Q: What does ML-r2SCAN with spin–orbit coupling give for Rb₂SnTe₃S₁₂ (R3̄m)?
A: The valence spin splitting is 0.00 meV.

Task: estimate the ML-r2SCAN with spin–orbit coupling result for C11H13ClP2O5S (P-1).
Answer: valence spin splitting 0.00 meV

Q: What does ML-r2SCAN with spin–orbit coupling give for C₇H₈O₂Y (P2₁/c)?
A: The valence spin splitting is 0.00 meV.

Task: estimate the ML-r2SCAN with spin–orbit coupling result for TlInW₂O₈ (C2/m).
Answer: valence spin splitting 0.00 meV

Task: estimate the ML-r2SCAN with spin–orbit coupling result for Ac3Re2O10 (C2/m).
Answer: valence spin splitting 0.01 meV

Task: estimate the ML-r2SCAN with spin–orbit coupling result for Rb₂Si₂S₅ (C2/c).
Answer: valence spin splitting 0.00 meV

Task: estimate the ML-r2SCAN with spin–orbit coupling result for KCdNb₂O₆F (Imma).
Answer: valence spin splitting 0.00 meV

Task: estimate the ML-r2SCAN with spin–orbit coupling result for InGaThBr6 (P-31c).
Answer: valence spin splitting 0.00 meV